Q: What does ML-r2SCAN+rVV10 give for Re₈LaCa₃ (P6₃/mmc)?
A: The predicted band gap is 0.00 eV.

Q: What does ML-r2SCAN+rVV10 give for a Ti₇Si₈PdSe₂₄(130) slab (Cmmm)?
A: The surface energy is 0.29 J/m2.

Task: estimate the ML-r2SCAN meta-GGA result for Ti/Pb site exchange in PbTi₄C₃ (R3̄m) (charge: 0).
Answer: energy to exchange two nearby atoms 4.26 eV

Task: estimate the ML-r2SCAN meta-GGA result for Si₀.₆₇P₀.₁₇Zr₀.₁Mo₀.₀₆ glass (remark: a learned potential made the glass).
Answer: density 4.15 g/cm³

Task: estimate the ML-r2SCAN+U result for Sm2GdAl9O24 (P1) (remark: 4f levels left out).
Answer: predicted band gap 4.03 eV

Task: estimate the ML-r2SCAN meta-GGA result for TlLi₄SbO₆ (C2) (T/K = 300).
Answer: isotopically pure lattice thermal conductivity 2.02 W/(m K)

Task: estimate the ML-r2SCAN meta-GGA result for Y₃LiSiS₇ (P6₃).
Answer: predicted band gap 2.55 eV

Q: What does ML-r2SCAN meta-GGA give for the (001) surface of HfMn3Ge2 (C2/m)?
A: The adsorption energy of H2O by r2SCAN is -1.07 eV.